{"formula": "NaGeSiN3", "sg": "#4", "xc": "ML-r²SCAN+rVV10", "estimated electronic band gap [eV]": 4.04}